# Values estimated by a neural network for possibly hypothetical materials

a-Ge50Se35Si15 | ML-DFT-r2SCAN (remark: a learned potential made the glass) | dielectric constant κ (static) 16.7
a-Al0.59In0.21Sn0.12Ga0.08O1.56 | ML-DFT-r2SCAN (remark: a learned potential made the glass) | dielectric constant κ (static) 11.1
amorphous Si58Ti23Sr19 oxide | ML-DFT-r2SCAN (remark: a learned potential made the glass) | dielectric constant κ (static) 8.5
a-Al0.69La0.19Hf0.07Si0.05O1.56 | ML-DFT-r2SCAN (remark: a learned potential made the glass) | dielectric constant κ (static) 12.2
amorphous Hf88Sb12 oxide | ML-DFT-r2SCAN (remark: a learned potential made the glass) | dielectric constant κ (static) 18.3
a-Si–N–H (55 at.% Si, 26 at.% N and 19 at.% H, 2.725 g/cc) | ML-DFT-r2SCAN (remark: a learned potential made the glass) | dielectric constant κ (static) 13.0
a-ZrBaOxNy (Zr:Ba = 56:44, O:N = 73:27) | ML-DFT-r2SCAN (remark: a learned potential made the glass) | dielectric constant κ (static) 19.0
a-Hf0.63Al0.37O1.815 | ML-DFT-r2SCAN (remark: a learned potential made the glass) | dielectric constant κ (static) 15.6
a-Al9Sb59Se32 | ML-DFT-r2SCAN (remark: a learned potential made the glass) | dielectric constant κ (static) 33.4
amorphous Sn48Sb37Zn15 oxide | ML-DFT-r2SCAN (remark: a learned potential made the glass) | dielectric constant κ (static) 14.5
a-Hf0.71Si0.21Ti0.08O2 | ML-DFT-r2SCAN (remark: a learned potential made the glass) | dielectric constant κ (static) 15.0
a-B0.56Si0.44 (2.618 g/cc) | ML-DFT-r2SCAN (remark: a learned potential made the glass) | dielectric constant κ (static) 21.9